# Predictions of a model fitted to DFT for materials that may not exist

PTi [I41md] by ML-DFT-r2SCAN → imaginary part of the interband dielectric function at 1.5 eV 22.0
In5ZnZr6 [Cmmm] by ML-DFT-r2SCAN → imaginary part of the interband dielectric function at 1.5 eV 16.9
Mg3Zr2Zn2Ni5Rh5Au3 [C2/m] by ML-DFT-r2SCAN → imaginary part of the interband dielectric function at 1.5 eV 30.3
Ti2RhN [R-3m] by ML-DFT-r2SCAN → imaginary part of the interband dielectric function at 1.5 eV 27.6
Ca2CuLaRh [P1] by ML-DFT-r2SCAN → imaginary part of the interband dielectric function at 1.5 eV 18.4
CaSb2Ti [P21] by ML-DFT-r2SCAN → imaginary part of the interband dielectric function at 1.5 eV 16.0
Ba4O12Re2Sc [R-3m] by ML-DFT-r2SCAN → imaginary part of the interband dielectric function at 1.5 eV 0.363
full-Heusler MnRu2Sn by ML-DFT-r2SCAN → imaginary part of the interband dielectric function at 1.5 eV 22.4